At the ML-DFT-r2SCAN level, Zr8Pd2Ag3 (space group P-1) shows an E$_{form}$ of -0.2 eV/atom.

At the ML-r2SCAN+rVV10 level, Os$_2$InTe$_2$ (space group P6$_3$/mmc, No. 194) shows a predicted band gap of 0.0 eV.